tetragonal MoNb2O3 (P4/mmm)
functional: ML-r2SCAN
C11: 530 GPa

tetragonal AgHoSe2 (I4_1md)
functional: ML-r2SCAN+rVV10
cv at 298 K: 0.226 J/(g K)

hexagonal WAg2Zn2N5 (P6_3/mmc)
functional: ML-r2SCAN
DOS at the Fermi level: 0.325 per eV per atom

tetragonal Bi2AgF12 (P4_2/m)
functional: ML-r2SCAN+rVV10
vibrational contribution to the free energy at 298 K: 3 meV per atom

Fm-3m NbN(100) on R-3m RbLaSe2(10-14)
functional: ML-r2SCAN+rVV10
minimum interfacial distance: 2.59 Å

Ta3Ti4Ni3Sn3O24 (P42nm)
functional: ML-r2SCAN+U
largest magnetic moment from the spin density integrated over an atomic sphere: 1.74 Bohr magnetons

cubic strontium stannate (Pm-3m), dysprosium substituting for strontium
functional: ML-HSE06
remark: further charges may be stable; 4f levels left out
donor ionization energy (+/0): 0.00 eV

monoclinic Ni2PdCa5 (C2/m)
functional: ML-r2SCAN
C_abs/V of a small sphere in water (400–700 nm): 29.8 μm²/μm³